Crystal  Symmetry  Case  Method  Remark  Result
Zn0.75Mg0.25O/Zn0.875Mg0.125O heterojunction (substrate: GaN(0001))  -  -  ML-HSE06 + SOC  this method failed a lab check  valence band discontinuity ΔEv (positive if higher in Mg0.25Zn0.75O) -0.11 eV
HgGe12N6H8Br2  P-1, #2  -  ML-HSE06 hybrid DFT  -  ion-clamped dielectric constant 5.93
BaCd2Ga2Cu2Ag2S8  P1  -  ML-HSE06 hybrid DFT  -  predicted band gap Eg 1.89 eV
PtTe2 monolayer in contact with V(110)  -  -  ML-r2SCAN+rVV10 with HSE06 band edges  this method failed a lab check  n-type SBH 1.06 eV
SnRh4Y  F-43m, #216  -  ML-r2SCAN meta-GGA  -  room-temperature resistivity 61 uOhm cm
Rh4Ni7Ge6  Im-3m  -  ML-r2SCAN meta-GGA  -  rigidity modulus 72 GPa
Sr7Ge3N2  Cmmm  -  ML-GGA-PBEsol  -  room-temperature resistivity 103 uOhm cm
ZrCuIn  P4/mmm  -  ML-r2SCAN meta-GGA  -  rigidity modulus 56 GPa
BeRb2GeTe4  Fddd, #70  temperature: 300  ML-r2SCAN+rVV10  -  direction-averaged phonon thermal conductivity of the isotopically pure crystal at 300 K from the Boltzmann transport equation with r2SCAN 0.49 W/(m K)
majindeite (Mo3Mg2O8)  -  interstitial H  ML-DD-RSH-CAM  further charges may be stable  (1-/0) thermodynamic transition level above the valence band edge 3.17 eV
bilayer HfNI  -  -  ML-r2SCAN+rVV10  this method failed a lab check  W_sep 0.277 J/m2
melt-quenched amorphous SiZrBON (29 at.% Si, 3.1 at.% Zr, 2.8 at.% B, 57.9 at.% O and 7.2 at.% N)  -  -  ML-r2SCAN meta-GGA  a learned potential made the glass  DC dielectric constant 4.88
calcium selenite (CaSeO3)  P2_1/c, #14  -  ML-r2SCAN meta-GGA  without LO-TO splitting  ω_max(Γ) 833 1/cm
NbAl9Ga3HgLa2  Pmmm, #47  -  ML-r2SCAN meta-GGA  -  room-temperature resistivity 25.6 uOhm cm
Pt2Si/GaN(000-1)  -  -  ML-r2SCAN meta-GGA  -  energy per unit interface area 1.43 J/m2
TiNi2Ga/Si(111)  -  -  ML-r2SCAN meta-GGA  -  energy per unit interface area 0.06 J/m2
Eu2GeS4  P2_1, #4  (102) slab, from the bulk band edges  ML-r2SCAN meta-GGA  -  E_vac − E_VBM 3.68 eV
WLuBa2O6  R-3m, #166  -  ML-r2SCAN+U  -  hole effective mass 3.11 m_e
NaHgCl3  P2_1, #4  -  ML-r2SCAN+rVV10  -  conduction-band effective mass 0.64 m_e
non-crystalline Sb23Ge14Te60Se3  -  -  ML-r2SCAN with HSE06's shift  a learned potential made the glass; this method failed a lab check  predicted Eg (Tauc) 0.59 eV
AlZn7Ca2  P-4m2, #115  -  ML-r2SCAN meta-GGA  -  Drude plasma energy ħΩ_p 6.49 eV
Al3Sc(111) on HfO2(110) (polar orthorhombic hafnia structure)  -  -  ML-r2SCAN+rVV10 with HSE06 band edges  -  n-type SBH 1.97 eV
LiH5Pt3S3O  P21/c  (11-2) surface, from the bulk band edges  ML-HSE06 hybrid DFT  -  E_vac − E_VBM 5.99 eV
K3Na21Cu8Cl48  P21/c  (20-1) surface  ML-r2SCAN+U+rVV10  -  E_vac − E_VBM 6.84 eV
rhombohedral NiTiO3(10-11)/InSe(0001) [P6_3/mmc] stack  -  -  ML-r2SCAN+rVV10 with HSE06 band edges  -  valence band discontinuity ΔEv (positive if higher in NiTiO3) -1.56 eV
Al0.875Ga0.125As0.625Sb0.375/Al0.75In0.25As heterojunction (substrate: InP(001))  -  -  ML-HSE06 + SOC  this method failed a lab check  valence band discontinuity ΔEv (positive if higher in Al0.875Ga0.125As0.625Sb0.375) 0.31 eV
Al3GaSb4  P-43m, #215  O dopant on a Sb site  ML-HSE06 hybrid DFT  further charges may be stable  (1-/0) thermodynamic transition level above the valence band edge 0.63 eV
AlY3N  C2, #5  -  ML-r2SCAN+rVV10  -  compression modulus 82 GPa
Ho4Bi3Se2S4  P-3m1  -  ML-r2SCAN meta-GGA  -  Drude plasma energy ħΩ_p 2.88 eV
double-layer SnF4  -  -  ML-r2SCAN+rVV10  this method failed a lab check  W_sep 0.472 J/m2
calcium hafnate (CaHfO3)  Pnma, #62  (100) slab, from the bulk band edges  ML-r2SCAN meta-GGA  -  E_vac − E_VBM 6.81 eV
Pd2ScY  Fm-3m, #225  -  ML-r2SCAN meta-GGA  -  formation energy from the elements -0.85 eV per atom